KPaAs2 (R-3m) / ML-GW (G0W0@HSE06) / predicted bandgap energy: 2.02 eV
yttrium (P63/mmc, no. 194), dilute solid solution of sulfur / ML-r2SCAN / E_sol relative to the pure solute element: -2.50 eV